Machine-learning estimates, not calculations

| crystal | symmetry | case | theory | remark | result |
|---|---|---|---|---|---|
| 4H-SiC | P6<sub>3</sub>mc | Ge–vacancy defect pair (Ge<sub>C</sub>–V<sub>C</sub>) | ML-estimated HSE06 | - | binding energy ((Ge<sub>C</sub>–V<sub>C</sub>)[+2] formed from Ge<sub>C</sub>[0] + V<sub>C</sub>[+2], isolated defects minus complex) 0.98 eV |
| monoclinic HfO2 | P21/c | vacancy of Hf next to interstitial Co | ML-HSE06 | - | binding energy ((V<sub>Hf</sub>–Co<sub>i</sub>)[-1] formed from V<sub>Hf</sub>[-3] + Co<sub>i</sub>[+2], isolated defects minus complex) 4.54 eV |
| AlN | P63mc | Sb migration by the interstitial mechanism, wurtzite, charge +3 | ML-estimated r2SCAN | - | migration barrier 2.13 eV |
| bulk 2H-MoS<sub>2</sub> | - | F<sub>i</sub> diffusion, 1+ charge state | ML-r2SCAN | - | migration barrier 1.27 eV |
| α-Al<sub>2</sub>O<sub>3</sub> | R-3c | Li–Li defect pair (Li<sub>Al</sub>–Li<sub>Al</sub>) | ML-predicted HSE06 | - | binding energy (neutral pair from neutral constituents, isolated defects minus complex) 1.42 eV |
| 2H-WSe<sub>2</sub> | - | Cr–F defect pair (Cr<sub>i</sub>–F<sub>i</sub>) | ML-predicted HSE06 | shallow levels aren't counted | charge-state transition level (+1/0) referenced to the VBM 1.1 eV |
| alpha-quartz GeO<sub>2</sub> | P3<sub>1</sub>21 | Ga–Mg defect pair (Ga<sub>Ge</sub>–Mg<sub>Ge</sub>) | ML-estimated HSE06 | shallow levels aren't counted | charge-state transition level (-2/-3) referenced to the VBM 4.26 eV |
| beta-Si3N4 | P63/m | P on Si's site next to Sn on Si's site | ML-predicted HSE06 | shallow levels aren't counted | charge-state transition level (-3/-5) referenced to the VBM 5.63 eV |